Machine-learning estimates, not calculations

Q: What does estimated r²SCAN+rVV10 give for a rhombohedral Ca₂Pt₃O₈(0001)/rhombohedral RbDyO₂(0001) junction?
A: The work of separation is 1.01 J/m².

Q: What does estimated r²SCAN+rVV10 give for P6/mmm FeSn(20-21) on P21 HfZrO4(001) [ferroelectric hafnia (100)] (remark: this method failed a lab check: work of separation)?
A: The work of separation is 0.77 J/m².

Q: What does estimated r²SCAN+rVV10 give for a cubic ZrRh₃(110)/cubic BaMoO₃(100) junction?
A: The work of separation is 2.82 J/m².

Q: What does estimated r²SCAN+rVV10 give for a cubic Cu₃TaS₄(110)/hexagonal GaN(11-20) junction?
A: The work of separation is 0.87 J/m².

Q: What does estimated r²SCAN+rVV10 give for Fm-3m PbS(110) on Fm-3m PbSe(110)?
A: The work of separation is 1 J/m².

Task: estimate the estimated r²SCAN+rVV10 result for a hexagonal Zr₅Si₃(10-10)/trigonal Ta₂C(0001) junction.
Answer: work of separation 4.72 J/m²

Q: What does estimated r²SCAN+rVV10 give for a cubic RuAl(100)/tetragonal TaAs(001) junction?
A: The work of separation is 5.76 J/m².

Q: What does estimated r²SCAN+rVV10 give for a cubic BaF₂(110)/α-SrTa₂O₆(001) junction?
A: The work of separation is 0.8 J/m².

Q: What does estimated r²SCAN+rVV10 give for a hexagonal TiB₂(0001)/orthorhombic HfSi(110) junction?
A: The work of separation is 3.89 J/m².

Task: estimate the estimated r²SCAN+rVV10 result for P4/nmm Ba2OTe(001) on P21/c TaON(100).
Answer: work of separation 0.76 J/m²

Task: estimate the estimated r²SCAN+rVV10 result for Fm-3m RbH(110) on F-43m LuNiSb(110).
Answer: work of separation 1.27 J/m²

Q: What does estimated r²SCAN+rVV10 give for a hexagonal VB₂(10-12)/half-Heusler YPtSb(100) junction (remark: this method failed a lab check: work of separation)?
A: The work of separation is 2.57 J/m².

Task: estimate the estimated r²SCAN+rVV10 result for a cubic BaMoO₃(100)/rhombohedral PdCoO₂(01-12) junction.
Answer: work of separation 1.73 J/m²

Q: What does estimated r²SCAN+rVV10 give for a cubic RuAl(110)/cubic PbSe(110) junction (remark: this method failed a lab check: work of separation)?
A: The work of separation is 2.03 J/m².

Q: What does estimated r²SCAN+rVV10 give for an orthorhombic W₂C(010)/NiAs-type RhTe(10-11) junction?
A: The work of separation is 3.78 J/m².

Q: What does estimated r²SCAN+rVV10 give for a tetragonal TiGa₃(101)/cubic Mo₃Ge(110) junction?
A: The work of separation is 4.26 J/m².

Task: estimate the estimated r²SCAN+rVV10 result for an α-Ga(001)/hexagonal SrAgP(0001) junction (remark: this method failed a lab check: work of separation).
Answer: work of separation 1.29 J/m²

Q: What does estimated r²SCAN+rVV10 give for an orthorhombic PtF₄(100)/rhombohedral MoS₂(0001) junction?
A: The work of separation is 0.49 J/m².

Q: What does estimated r²SCAN+rVV10 give for a L12 Ni₃Si(110)/orthorhombic Sn₂S₃(001) junction (remark: this method failed a lab check: work of separation)?
A: The work of separation is 2.2 J/m².

Q: What does estimated r²SCAN+rVV10 give for a cubic YIr₂(111)/1T-PtTe₂(0001) junction?
A: The work of separation is 2.14 J/m².

Task: estimate the estimated r²SCAN+rVV10 result for a monoclinic Sr₂B₂O₅(100)/trigonal Cs₂PtC₂(10-10) junction.
Answer: work of separation 0.54 J/m²

Q: What does estimated r²SCAN+rVV10 give for a tetragonal Mo₂B(001)/tetragonal BaSrTi₂O₆(110) [perovskite (100)] junction (remark: this method failed a lab check: work of separation)?
A: The work of separation is 3.39 J/m².

Task: estimate the estimated r²SCAN+rVV10 result for Immm Ti3B4(001) on P63/mmc MnSb(10-11).
Answer: work of separation 2.71 J/m²

Q: What does estimated r²SCAN+rVV10 give for an antifluorite Rh₂P(100)/tetragonal MgAs₄(100) junction (remark: this method failed a lab check: work of separation)?
A: The work of separation is 2.98 J/m².